BBiCrO6 [I-42m, tetragonal] was studied in ML-r2SCAN, where its effective mass of holes equals 1.32 m0.

Within ML-r2SCAN+rVV10, CuH5LaNa [Ama2, orthorhombic] is found to have an effective mass of holes of 0.84 m0.

Cs3Bi (cesium bismuthide) [Fm-3m, cubic] was studied in ML-r2SCAN+rVV10, where its effective mass of holes equals 1.00 m0.

YOCl (yttrium oxychloride) [P4/nmm, tetragonal] was studied in ML-r2SCAN, where its effective mass of holes equals 1.89 m0.

Within ML-r2SCAN+U+rVV10, Mn3GeCl8 [R-3m] is found to have an effective mass of holes of 3.5 m0.

Within ML-r2SCAN+rVV10, AuClCsI2 [I4/mmm, tetragonal] is found to have an effective mass of holes of 0.171 m0.

O6Ra2SnZr [Fm-3m, cubic] was studied in ML-r2SCAN, where its effective mass of holes equals 2.28 m0.

Br3Cl9FeMn3Rb4 [I-4, tetragonal] was studied in ML-r2SCAN+U, where its effective mass of holes equals 9.6 m0.

Within ML-r2SCAN, SrCoO3 (strontium cobaltite) [C2/m, monoclinic] is found to have an effective mass of holes of 3.22 m0.

AgGa3N2Se2 [P222, orthorhombic] was studied in ML-HSE06 with spin-orbit coupling where it matters, averaged at 300 K, over all directions, where its average hole effective mass (HSE06) equals 0.83 m0.

Within ML-r2SCAN+U, Fe2N4O13 [C2, monoclinic] is found to have an effective mass of holes of 13.3 m0.

CdF6GaNa [P312, trigonal] was studied in ML-r2SCAN, where its effective mass of holes equals 9.6 m0.

C10H10ClTaZr3 [P-1, triclinic] was studied in ML-r2SCAN+rVV10, where its effective mass of holes equals 5.6 m0.

Within ML-r2SCAN, F4H6NO2P [P2_1/m, monoclinic] is found to have an effective mass of holes of 15.9 m0.

Within ML-r2SCAN+U, NbO15P2Ti6 [Pmn2_1, orthorhombic] is found to have an effective mass of holes of 11.6 m0.

HgIn2Te4 [I-4] was studied in ML-r2SCAN+rVV10, where its effective mass of holes equals 0.47 m0.